{"formula": "CoMnS4O4N4", "sg": "C2/m", "xc": "ML-DFT (r2SCAN)", "conduction-band effective mass [m_0]": 6}
{"formula": "Sc4Tl2O7", "sg": "C2/m", "xc": "ML-DFT (r2SCAN)", "Tr(κL)/3 of the isotopically pure material at room temperature (BTE, r2SCAN functional) [W m-1 K-1]": 2.8}